{"formula": "LaAu3F12", "sg": "R-3c", "xc": "ML-r2SCAN meta-GGA", "remark": "without LO-TO splitting", "highest Γ-point phonon frequency [cm-1]": 637}
{"formula": "Mg2Ag3Zn", "sg": "Cmmm", "xc": "ML-r2SCAN meta-GGA", "ωp [eV]": 7.91}
{"formula": "largely disordered Al3Hf/amorphous ZrO2 interface, with 2 O/nm² at the interface", "xc": "ML-r2SCAN meta-GGA", "remark": "a learned potential made the glass; this method failed a lab check", "effective work function [eV]": 3.61}
{"formula": "Ti3Pd5/O-terminated diamond (001)", "xc": "ML-r²SCAN with HSE06 band edges", "remark": "this method failed a lab check", "Schottky barrier height for electrons [eV]": 2.77}